Estimated by a model fitted to DFT

cubic YbHg(111)/orthorhombic Ag2SO4(001) junction
functional: ML-r2SCAN+rVV10
remark: this method failed a lab check: work of separation
work of interfacial separation: 1.85 J/m²

Pnma NiGe(101) on Fm-3m ScS(100)
functional: ML-r2SCAN+rVV10
work of interfacial separation: 1.63 J/m²

Fm-3m Cu(100) on Pnma BaCl2(100)
functional: ML-r2SCAN+rVV10
remark: this method failed a lab check: work of separation
work of interfacial separation: 0.59 J/m²

cubic HfN(100)/orthorhombic P(010) junction
functional: ML-r2SCAN+rVV10
remark: this method failed a lab check: work of separation
work of interfacial separation: 1.46 J/m²

tetragonal Pd4Se(001)/hexagonal LaCu2(0001) junction
functional: ML-r2SCAN+rVV10
work of interfacial separation: 3.74 J/m²

tetragonal TiAl(001)/cubic LaNi2(111) junction
functional: ML-r2SCAN+rVV10
work of interfacial separation: 2.66 J/m²

cubic Rh(110)/rhombohedral Ba3P2O8(0001) junction
functional: ML-r2SCAN+rVV10
remark: this method failed a lab check: work of separation
work of interfacial separation: 0.79 J/m²

cubic Nb3Te(111)/trigonal HfS2(0001) junction
functional: ML-r2SCAN+rVV10
remark: this method failed a lab check: work of separation
work of interfacial separation: 1.72 J/m²